| formula | space group | system | functional | remark | result |
|---|---|---|---|---|---|
| CuS$_{16}$Sc$_{31}$Te$_{32}$ | C2/m | (010) slab | ML-r²SCAN | - | surface energy 0.38 J/m² |
| LaO$_4$RbSi | P2$_1$2$_1$2$_1$ | (100) slab | ML-r²SCAN | - | ionization energy 4.53 eV |
| Bi$_6$O$_{12}$Se | R-3 | Bi-site vacancy | ML-r²SCAN with HSE06 band edges | further charges may be stable | transition level above valence band (+1/0) 1.05 eV |
| Ag$_2$AlBSe$_4$ | I-4 | Al on the Ag site | ML-r²SCAN with HSE06 band edges | further charges may be stable | transition level above valence band (+1/0) 1.53 eV |
| IrNb$_2$Si$_3$ | P6$_3$/mmc | neutral Nb-site vacancy, Nb-rich | ML-r²SCAN | - | formation energy 2.29 eV |
| Ti$_{0.73}$Si$_{0.27}$O$_x$ glass | - | - | an ML model of a learned potential | - | density 3.58 g/cm³ |
| La$_2$Ni$_3$ on top of SiGe(110) | - | - | ML-r²SCAN with HSE06 band edges | this method failed a lab check | electron barrier 0.70 eV |
| AgPd$_4$Sc$_3$ | Ama2 | - | ML-r²SCAN | - | formation energy -0.79 eV per atom |
| In$_8$La$_{18}$Nb$_4$Sc$_3$Ta$_2$ | P6$_3$/mmc | - | ML-r²SCAN | - | plasma frequency 1.55 eV |
| TiN(001) on LaOBr(001) | - | - | ML-r²SCAN+rVV10 with HSE06 band edges | - | electron barrier 0.48 eV |
| β-Al$_{0.5}$In$_{0.25}$Ga$_{1.25}$O$_3$/β-Al$_{1.5}$In$_{0.25}$Ga$_{0.25}$O$_3$ interface on β-AlGaO$_3$(−201) | - | - | an ML model of a dielectric-dependent hybrid + spin-orbit coupling | this method failed a lab check | electron barrier from the first layer into the second 0.76 eV |
| LaBr$_3$(10-11)/ScNiBi(110) junction | - | - | ML-r²SCAN+rVV10 | this method failed a lab check | work of separation 0.70 J/m² |